Machine-learning estimates for known or invented materials (not calculations)

Task: estimate the ML-r2SCAN+rVV10 result for Li(110) on GaPO4(01−12) (berlinite structure) (remark: this method failed a lab check).
Answer: work of interfacial separation per unit area 2.05 J m-2

Task: estimate the ML-r2SCAN result for YPtAgGe$_{2}$ (space group #119).
Answer: K$_{0}$ 118 GPa

Task: estimate the ML-r2SCAN result for BeSi$_{2}$C$_{3}$ (space group #194).
Answer: ΔH$_{f}$ 0.04 eV atom⁻¹

Task: estimate the ML-r2SCAN+rVV10 result for cubic CdS(110) deposited on tetragonal BaZrN$_{2}$(001) (remark: this method failed a lab check).
Answer: interface separation energy 0.80 J m-2

Q: What does ML-r2SCAN give for RhNi$_{4}$As$_{12}$ (space group #44)?
A: The predicted energy gap is 0.00 eV.

Q: What does ML-r2SCAN give for Nd$_{2}$GeB$_{2}$O$_{8}$ (space group #60)?
A: The hole effective mass m$_{h}$* is 7.1 m0.

Q: What does ML-r2SCAN give for Nb2As3 (space group C2/m)?
A: The plasma frequency is 2.64 eV.

Task: estimate the ML-r2SCAN+rVV10 result for melt-quenched amorphous Si$_{0.76}$La$_{0.18}$Al$_{0.06}$O$_{x}$N$_{y}$ (N/(N+O) = 0.32) (remark: a learned potential made the glass).
Answer: density ρ 3.51 g/cm^3

Q: What does ML-HSE06 give for spinel MgAl$_{2}$S$_{4}$?
A: The ε(0) is 9.9.

Task: estimate the ML-r2SCAN+rVV10 result for melt-quenched amorphous Si$_{0.78}$Zr$_{0.14}$B$_{0.08}$O$_{1.96}$ (remark: a learned potential made the glass).
Answer: formation energy E$_{f}$ -3.02 eV atom⁻¹

Q: What does ML-r2SCAN with HSE06 band edges give for TiC on α-Ga2O3(0001) (remark: this method failed a lab check)?
A: The n-type SBH is -0.08 eV.

Q: What does ML-r2SCAN give for Mg2FeAl4 (space group Ibam)?
A: The plasma frequency is 2.98 eV.

Q: What does ML-r2SCAN+rVV10 give for amorphous As31Ga4Se65 (remark: a learned potential made the glass)?
A: The E is 15.6 GPa.

Task: estimate the ML-r2SCAN result for SeSr (space group #123).
Answer: K$_{0}$ 44.8 GPa

Task: estimate the ML-RPBE result for the (012) face of NiRh$_{3}$Si$_{4}$ (space group #11).
Answer: hydrogen adsorption energy calculated with the RPBE functional -0.44 eV

Task: estimate the ML-r2SCAN+rVV10 result for AuCrGeTe5 (space group Pm).
Answer: ΔH$_{f}$ -0.16 eV atom⁻¹

Q: What does ML-HSE06 give for the point defect P$_{i}$ in HgAsP (space group #1) (remark: further charges may be stable)?
A: The (1-/0) CTL above the VBM is 0.49 eV.

Q: What does ML-r2SCAN give for amorphous ZrO$_{2}$ covered by BeSb (remark: a learned potential made the glass)?
A: The rigid work of separation is 1.97 J m-2.

Q: What does ML-HSE06 + spin-orbit coupling give for GaAs0.3125P0.6875/Al0.875Ga0.125As0.75Sb0.25 on AlAs(001) (remark: this method failed a lab check)?
A: The CBM of the second layer relative to the first layer is -0.05 eV.

Q: What does ML-r2SCAN give for KHgP$_{3}$O$_{9}$ (space group #19)?
A: The K$_{0}$ is 38.0 GPa.

Q: What does ML-r2SCAN+rVV10 give for NaSn$_{2}$IBr$_{4}$ (space group #12)?
A: The hole effective mass m$_{h}$* is 1.05 m0.

Task: estimate the ML-r2SCAN with HSE06 band edges result for a film of Rh$_{2}$P on CdS(10$\bar{1}$0) (remark: this method failed a lab check).
Answer: n-type SBH 0.37 eV

Task: estimate the ML-r2SCAN+rVV10 result for melt-quenched amorphous Y$_{0.58}$La$_{0.32}$Ge$_{0.1}$O$_{1.55}$ (remark: a learned potential made the glass).
Answer: E 96 GPa

Q: What does ML-r2SCAN give for the (310) face of Hf$_{3}$Zn$_{2}$ (space group #136)?
A: The electron work function is 3.94 eV.